Neural-network predictions for materials that may not exist (not first-principles results):

crystal; theory; free energy of segregation to grain boundaries [eV]
Ba solute in Mo at 500 K; ML-r2SCAN meta-GGA; -2.56
K in Ru at 600 K; ML-r2SCAN meta-GGA; -1.73
Tl solute in W at 800 K; ML-r2SCAN meta-GGA; -1.86
Al solute in Pd at 900 K; ML-r2SCAN meta-GGA; -0.15
Fe solute in Ag at 400 K; ML-r2SCAN meta-GGA; -0.09
Fe solute in W at 550 K; ML-r2SCAN meta-GGA; -0.93
P solute in Ir at 700 K; ML-r2SCAN meta-GGA; -1.77
Ni in Ti at 700 K; ML-r2SCAN meta-GGA; -0.63
Mn solute in Al at 400 K; ML-r2SCAN meta-GGA; -0.10
As in Cu at 700 K; ML-r2SCAN meta-GGA; -0.59
Sc solute in Co at 750 K; ML-r2SCAN meta-GGA; -0.78
Mn in Ag at 650 K; ML-r2SCAN meta-GGA; -0.01
Sn solute in Mo at 750 K; ML-r2SCAN meta-GGA; -0.90
Ta solute in Ti at 500 K; ML-r2SCAN meta-GGA; -0.21
O in Al at 900 K; ML-r2SCAN meta-GGA; -0.29
H solute in Al at 550 K; ML-r2SCAN meta-GGA; -0.20
B solute in Al at 400 K; ML-r2SCAN meta-GGA; -0.88
Mn solute in Mo at 900 K; ML-r2SCAN meta-GGA; -0.37
Hg in Cu at 500 K; ML-r2SCAN meta-GGA; -0.54
Ba solute in Ir at 550 K; ML-r2SCAN meta-GGA; -2.68
I in Mo at 750 K; ML-r2SCAN meta-GGA; -1.71
Ba solute in Ag at 500 K; ML-r2SCAN meta-GGA; -1.41
V solute in Al at 750 K; ML-r2SCAN meta-GGA; -0.22
Mn in Au at 550 K; ML-r2SCAN meta-GGA; -0.05